Estimates from a network trained on simulations for possibly hypothetical materials:

ML-r2SCAN+rVV10 predicts that P63/mmc InGaO3(0001) with an I4/mmm Ba2ZnN2(110) overlayer (remark: this method failed a lab check) has a work of separation (WoS) of 1.21 J m-2.

ML-r2SCAN+rVV10 with HSE06 band edges gives C2/c Lu2SiO5(11-1)/P63/mmc MoTe2(0001) a valence band discontinuity ΔE_v (positive if higher in Lu2SiO5) of -2.13 eV.

ML-r2SCAN with HSE06's shift predicts that amorphous Si51Sr49 oxynitride with 19% N (remark: a learned potential made the glass; this method failed a lab check) has a predicted optical gap E_opt from Tauc extrapolation of 4.83 eV.

ML-DFT-r2SCAN gives ZrIn2BrCl2F3 (C2/m) an ε_elec from r2SCAN of 3.89.

ML-r2SCAN+U predicts that NaMnAsF6 (P321) (T = 300 K) has an isotope-pure lattice thermal conductivity (LTC) of 0.95 W m-1 K-1.

ML-r2SCAN+rVV10 predicts that C12H18MnO4 (P-1) has a predicted E_g of 2.44 eV.

ML-DFT-PBEsol gives DyMn3Si (P4/nmm) a resistivity ρ at 300 K of 150 μΩ-cm.

ML-DFT-r2SCAN predicts that Sb in the Ni matrix (T = 700 K) has a Gibbs energy of GB segregation of -0.73 eV.